Surrogate-model predictions

According to ML-estimated r2SCAN+rVV10, a film of Sn(100) on Cu₂SnTe₃(010) has a work of separation W_sep of 0.55 J m-2.

At the ML-estimated r2SCAN+rVV10 level, Imm2 Cu2GeTe3(101) on Fm-3m Ir(111) shows a work of separation W_sep of 2.45 J m-2.

According to ML-estimated r2SCAN+rVV10, a film of bcc W(110) on NdB₃O₆(10-1) (remark: this method failed a lab check: work of separation) has a work of separation W_sep of 1.39 J m-2.

According to ML-estimated r2SCAN+rVV10, a film of Pd₁₃Te₃(100) on Ag(100) has a work of separation W_sep of 2.33 J m-2.

At the ML-estimated r2SCAN+rVV10 level, La(001) on BaO-ended BaTiO3(001) (cubic perovskite structure) (remark: this method failed a lab check: a work of adhesion's change between two substrates) shows a work of separation W_sep of 1.04 J m-2.

According to ML-estimated r2SCAN+rVV10, Pm-3m HfIr3(111) on Pm-3m PrMg(111) has a work of separation W_sep of 3.75 J m-2.

At the ML-estimated r2SCAN+rVV10 level, I4/mmm Bi2O2Te(103) on Pm-3m CsCl(110) shows a work of separation W_sep of 0.36 J m-2.

At the ML-estimated r2SCAN+rVV10 level, a film of Ti₂C(100) on Pd(100) shows a work of separation W_sep of 4.21 J m-2.